Estimates, from a fitted model

For each compound: ML-estimated fundamental gap [eV]; ML-estimated compression modulus [GPa]; ML-estimated average atomic volume [Å³]; ML-estimated thermal conductivity [W/(m K)]; ML-estimated formation enthalpy [eV/at.]
K2 Se4 Sn1 Sr1 | 2.52 21.0 30.0 1.0 -1.34
K2Ti0.08Ge2.92O7 | 4.42 74 14.46 2.5 -2.11
K$_{0.5}$Na$_{0.5}$NH$_{2}$ | 3.54 17.8 12.35 2.3 -0.33
O1 Se1 Sr2 | 3.63 59 23.7 4.1 -2.67
K1 O2 Y1 (Fm$\bar{3}$m) | 6.10 85 15.93 6.8 -3.09
O24 Sb8 Sn5 Tl4 | 2.88 32.7 17.66 2.2 -1.50
LiI$_{0.5}$Br$_{0.5}$ | 6.21 21.9 24.6 1.0 -1.59
Rb2Zn(GeSe3)2 | 2.16 19.3 29.3 0.72 -0.82
InHg$_{4}$As$_{1.6}$Br$_{4.4}$ | 2.09 22.6 29.7 0.34 -0.53
Sm6GdCdGaS13 | 2.52 76 22.5 0.9 -2.02
Cs1 Rb1 Sb2 Se8 | 1.74 15.7 32.4 0.53 -0.54
Cu$_{2}$ZnSn$_{0.29}$Ge$_{0.71}$O$_{4}$ | 1.82 109 12.36 2.5 -1.33
CoAl$_{0.6}$Fe$_{1.4}$O$_{4}$ | 1.85 186 10.18 6.7 -1.99
Bi3 Ga1 Se6 | 0.84 41.6 27.4 0.49 -0.42
V$_{0.59}$Ga$_{1.41}$HgSe$_{4}$ | 1.58 39.7 24.9 0.69 -0.62
TbFe0.1Co0.9O3 | 1.24 197 10.56 3.8 -2.64
Cs$_{2}$CuCl$_{2.58}$Br$_{1.42}$ | 1.95 15.5 33.3 0.70 -1.62
K3 N3 W1 | 2.26 38.3 20.1 2.3 -0.54
Lu0.7Yb0.3VO4 | 3.61 147 12.94 5.0 -3.16
NaTbV4O12 | 2.71 75 13.83 2.7 -2.65
CdCr1.7Ga0.3Se4 | 1.21 77 22.4 2.5 -0.73
Ag1 Al2 Ge1 Na1 S6 | 3.24 35.4 22.4 0.74 -0.97
P1 Sb1 Se5 Sr2 | 1.68 32.1 28.1 0.62 -1.12
Lu1 P1 S6 Ti1 | 1.58 33.6 22.1 1.6 -1.21
I6 Li4 Sn1 (Pbam) | 2.66 16.6 31.4 0.44 -1.11
ZnO$_{0.92}$Bi$_{0.08}$ | 2.51 130 12.82 7.8 -1.64
Ba$_{0.9}$Nb$_{0.1}$S | 2.01 47.6 30.7 1.4 -2.24
F10 H2 P1 Tl1 | 5.68 14.7 12.93 0.9 -2.18
NaAl$_{0.99}$In$_{0.01}$I$_{4}$ (Pnma) | 4.19 10.2 41.5 0.54 -1.04
H1 O2 Rh1 (R$\bar{3}$m) | 2.08 168 8.73 12 -1.00
Cu2 Sb2 Se5 Tl2 (P$\bar{1}$) | 1.01 28.5 25.6 0.57 -0.29
As3 Bi1 O12 Sr3 | 3.55 79 14.70 1.4 -2.21